Estimates, from a fitted model

For each compound: ML-estimated bulk modulus [GPa]; ML-estimated highest Raman-active frequency [cm⁻¹]
Ca0.98Sr0.02CO3 = 70 1525
Cs3P2I9 = 11.4 262
Bi0.03Ba0.97 intermetallic = 9.9 89.1
Na4Ge24 (sodium germanide) = 58 282
Na2CdGe (sodium cadmium germanide) (Cmcm, orthorhombic) = 30.0 225
B6BeV2 = 239 1045
Pt4Si0.63Sn0.37 = 239 337
AsO = 15.5 715